## a-Hf₀.₄₉Si₀.₃₂B₀.₁₉Ox
ML-r2SCAN+rVV10 results
remark: a learned potential made the glass
formation energy: -3.24 eV/atom

## Al₀.₄Cu₀.₃₃Zr₀.₂₇ metallic glass
ML-r2SCAN results
remark: a learned potential made the glass
formation energy: -0.26 eV/atom

## amorphous Zr43Ta38Ti19 oxide
ML-r2SCAN+rVV10 results
remark: a learned potential made the glass
formation energy: -3.34 eV/atom

## a-S₀.₄₉As₀.₂₃Si₀.₁₆Te₀.₁₂
ML-r2SCAN+rVV10 results
remark: a learned potential made the glass
formation energy: -0.29 eV/atom

## a-B₀.₆₉C₀.₂₄N₀.₀₇ (density 2.525 g/cm³)
ML-r2SCAN+rVV10 results
remark: a learned potential made the glass
formation energy: 0.15 eV/atom

## Ni₀.₆₆Ta₀.₂₂B₀.₁₂ metallic glass
ML-r2SCAN results
remark: a learned potential made the glass
formation energy: -0.17 eV/atom

## amorphous Al44Hf36Si20 oxide
ML-r2SCAN+rVV10 results
remark: a learned potential made the glass
formation energy: -3.34 eV/atom

## a-Co₀.₄₉Si₀.₂₉P₀.₂₂
ML-r2SCAN results
remark: a learned potential made the glass
formation energy: -0.25 eV/atom

## a-CH (atomic ratio C:H = 62:38, density 1.914 g/cm³)
ML-r2SCAN+rVV10 results
remark: a learned potential made the glass
formation energy: 0.19 eV/atom

## a-Hf₀.₇₈In₀.₁₅Si₀.₀₇Ox
ML-r2SCAN+rVV10 results
remark: a learned potential made the glass
formation energy: -3.41 eV/atom

## Zr₀.₇₂Mo₀.₁₅Al₀.₁₃ metallic glass
ML-r2SCAN results
remark: a learned potential made the glass
formation energy: 0.01 eV/atom

## amorphous niobium sodium oxynitride (Nb₀.₈₉Na₀.₁₁O₁.₆₀₂N₀.₄₅₂)
ML-r2SCAN+rVV10 results
remark: a learned potential made the glass
formation energy: -2.47 eV/atom

## a-Al₀.₄₈Si₀.₄₆Zr₀.₀₆Ox
ML-r2SCAN+rVV10 results
remark: a learned potential made the glass
formation energy: -3.09 eV/atom

## a-Hf₀.₅₂Zr₀.₂₅Sr₀.₂₃Ox
ML-r2SCAN+rVV10 results
remark: a learned potential made the glass
formation energy: -3.66 eV/atom

## a-Se₀.₅₁P₀.₄₉
ML-r2SCAN+rVV10 results
remark: a learned potential made the glass
formation energy: 0.00 eV/atom

## a-Ti₀.₆₇Y₀.₂La₀.₁₃Ox
ML-r2SCAN+rVV10 results
remark: a learned potential made the glass
formation energy: -3.54 eV/atom

## amorphous silicon niobium aluminum oxynitride (Si₀.₈₄Nb₀.₁₁Al₀.₀₅O₀.₈₅₁N₀.₇₈₆)
ML-r2SCAN+rVV10 results
remark: a learned potential made the glass
formation energy: -1.95 eV/atom

## a-Co₀.₈₅N₀.₁₅ (density 2.260 g/cm³)
ML-r2SCAN+rVV10 results
remark: a learned potential made the glass
formation energy: 0.26 eV/atom

## a-S₀.₄₃Si₀.₃₈Al₀.₁₉
ML-r2SCAN+rVV10 results
remark: a learned potential made the glass
formation energy: -0.66 eV/atom

## a-Si₀.₄₈Al₀.₄₆Nb₀.₀₆Ox
ML-r2SCAN+rVV10 results
remark: a learned potential made the glass
formation energy: -3.03 eV/atom

## a-Se₀.₅₂Te₀.₃₃Ge₀.₁₅
ML-r2SCAN+rVV10 results
remark: a learned potential made the glass
formation energy: -0.05 eV/atom

## a-Ti₀.₈₃Ta₀.₁₂Zr₀.₀₅Ox
ML-r2SCAN+rVV10 results
remark: a learned potential made the glass
formation energy: -3.28 eV/atom

## a-Hf₀.₄Ge₀.₃₂Ti₀.₂₁La₀.₀₇Ox
ML-r2SCAN+rVV10 results
remark: a learned potential made the glass
formation energy: -3.00 eV/atom

## a-Si₀.₅₉Hf₀.₂₈Y₀.₁₃Ox
ML-r2SCAN+rVV10 results
remark: a learned potential made the glass
formation energy: -3.27 eV/atom